ML estimates for possibly hypothetical materials (not calculations)

Pb5S2I6 (C2/m) by ML-rev-vdW-DF2 => cell volume per atom 36.9 Å³ per atom
K2CaCu6O2(AsO4)4 (C2) by ML-r2SCAN meta-GGA => cell volume per atom 13.0 Å³ per atom
Ba4Co2PtMoO12 (Cmmm) by ML-r²SCAN+U => cell volume per atom 13.6 Å³ per atom
SrCaAu2Ge2 (P-3m1) by ML-r2SCAN meta-GGA => cell volume per atom 23.2 Å³ per atom
CaSbTe3 (C2) by ML-r2SCAN meta-GGA => cell volume per atom 35.3 Å³ per atom
Mn3MoN6 (P6_3/mcm) by ML-DFT (PBEsol) => cell volume per atom 9.21 Å³ per atom
Sc2InSi2 (P4/mbm) by ML-r2SCAN meta-GGA => cell volume per atom 19.0 Å³ per atom
SrAm6SiMoO15 (Pnma) by ML-r2SCAN meta-GGA => cell volume per atom 14.0 Å³ per atom